formula; space group; system; method; remark; result
MgMnSnF6; R3; (01-15) surface; ML-r²SCAN; -; surface energy 0.41 J/m²
hexagonal ZrBe2(11-22); P6/mmm, no. 191; -; ML-r2SCAN+rVV10; -; work function 3.81 eV
orthorhombic KCuS; Pnma, no. 62; Fe substitutional on Cu; ML-DD-RSH-CAM; further charges may be stable; transition level above valence band (0/-1) 4.51 eV
amorphous Hf65Fe20Si15 oxide; -; -; ML-r²SCAN; a learned potential made the glass; static dielectric constant 15.5
triclinic Li5LuReSbO10; P1, no. 1; -; ML-r²SCAN; without LO-TO splitting; highest zone-center phonon frequency 829 cm⁻¹
tetragonal Be2PbSiN4(102); I-42m, no. 121; -; ML-r²SCAN; -; ionization potential 5.38 eV
amorphous C96Zr4 oxynitride with 28% N; -; -; ML-r2SCAN+rVV10; a learned potential made the glass; density 3.37 g/cm³
orthorhombic Ti4MgN2; Cmcm, no. 63; neutral N vacancy defect, N-rich conditions; ML-r²SCAN; -; formation energy 4.64 eV
orthorhombic BaSrSiO4; P212121, no. 19; -; ML-HSE; -; estimated band gap 6.63 eV
Y2WO5; C2/c; W and Y on each other's sites, charge: 0; ML-r2SCAN+U; -; energy to exchange two nearby atoms 2.40 eV
Sr3HfS6O20; R-3m; -; ML-r²SCAN; -; mean electron effective mass 7.5 electron masses
nickel monoaluminide (110)/lithium tantalate (10−10) stack; -; -; ML-r2SCAN+rVV10 with HSE06 band edges; -; electron barrier 1.10 eV